Estimates for ideal, clean interfaces

With ML-predicted r2SCAN+rVV10, we obtain for Zr(0001) on top of LaOCl(001) (remark: this method failed a lab check: a work of adhesion's change between two substrates) a work of interfacial separation per unit area of 0.9 J/m2. With ML-predicted r2SCAN+rVV10, we obtain for Na(110) on top of Hf-terminated SrHfO<sub>3</sub>(010) (remark: this method failed a lab check: a work of adhesion's change between two substrates) a work of interfacial separation per unit area of 0.72 J/m2. Calculations on B<sub>6</sub>P(01-12) on hexagonal MoTe<sub>2</sub>(0001) with ML-predicted r2SCAN+rVV10 yield an interface separation energy of 0.56 J/m2. Calculations on rhombohedral Ga<sub>2</sub>O<sub>3</sub>(0001) on CaI<sub>2</sub>(0001) with ML-predicted r2SCAN+rVV10 yield an interface separation energy of 0.29 J/m2. Calculations on TaMoN(001) on HoRh(111) with ML-predicted r2SCAN+rVV10 yield an interface separation energy of 2.25 J/m2. Calculations on cubic TaN(100) on tetragonal GeO<sub>2</sub>(100) with ML-predicted r2SCAN+rVV10 (remark: this method failed a lab check: work of separation) yield an interface separation energy of 2.39 J/m2. Calculations on Mg(0001) on top of SnO<sub>2</sub>(101) with ML-predicted r2SCAN+rVV10 (remark: this method failed a lab check: a work of adhesion's change between two substrates) yield a work of interfacial separation per unit area of 5.17 J/m2. With ML-predicted r2SCAN+rVV10, we obtain for Cd(0001) on MgO(001) (rock salt structure) (remark: this method failed a lab check: a work of adhesion's change between two substrates) a work of interfacial separation per unit area of 0.45 J/m2. Calculations on ZrTe<sub>3</sub>(001) on NbP(101) with ML-predicted r2SCAN+rVV10 yield an interface separation energy of 1.41 J/m2. Calculations on P4/nmm TaMoN(001) on Pnma Cr3C2(001) with ML-predicted r2SCAN+rVV10 yield an interface separation energy of 2.78 J/m2. With ML-predicted r2SCAN+rVV10, we obtain for Pd(100) on NiSb<sub>2</sub>(110) an interface separation energy of 3.57 J/m2. With ML-predicted r2SCAN+rVV10, we obtain for PdSb<sub>2</sub>(110) on Ir(110) an interface separation energy of 3.89 J/m2. Calculations on Ru<sub>2</sub>Si(001) on HoS(100) with ML-predicted r2SCAN+rVV10 yield an interface separation energy of 2.37 J/m2. With ML-predicted r2SCAN+rVV10, we obtain for Ni<sub>2</sub>Si(100) on RbTmO<sub>2</sub>(10-14) (remark: this method failed a lab check: work of separation) an interface separation energy of 1.68 J/m2. Calculations on K(110) on BiAlO<sub>3</sub>(11-20) with ML-predicted r2SCAN+rVV10 (remark: this method failed a lab check: work of separation) yield an interface separation energy of 0.99 J/m2. Calculations on trigonal SiO<sub>2</sub>(01-11) on CaSO<sub>4</sub>(001) with ML-predicted r2SCAN+rVV10 yield an interface separation energy of 1.27 J/m2.